Surrogate-model predictions

body-centered cubic Li(110) deposited on orthorhombic ZrSi(111) by estimated r²SCAN+rVV10 => interface separation energy 1.58 J/m2
rhombohedral Bi(0001) deposited on hexagonal Na3Sb(10-10) by estimated r²SCAN+rVV10 (remark: this method failed a lab check: work of separation) => interface separation energy 0.33 J/m2
tetragonal TiGa3(001) deposited on trigonal Ta2C(0001) by estimated r²SCAN+rVV10 => interface separation energy 4.6 J/m2
inverse perovskite Ti3InN(100) deposited on tetragonal CdSnP2(110) by estimated r²SCAN+rVV10 (remark: this method failed a lab check: work of separation) => interface separation energy 2.63 J/m2
Bi(0001) on Sc2Si2O7(110) (thortveitite structure) by estimated r²SCAN+rVV10 (remark: this method failed a lab check: a work of adhesion's change between two substrates) => work of interfacial separation per unit area 0.27 J/m2
monoclinic CoGe(100) deposited on rhombohedral AlF3(01-12) by estimated r²SCAN+rVV10 (remark: this method failed a lab check: work of separation) => interface separation energy 0.39 J/m2
pyroxene-type BiGaO3(001) deposited on orthorhombic AlGaN2(100) [wurtzite (11-20)] by estimated r²SCAN+rVV10 => interface separation energy 2.71 J/m2
D019 Ti3Al(10-10) deposited on hcp Er(0001) by estimated r²SCAN+rVV10 => interface separation energy 3.04 J/m2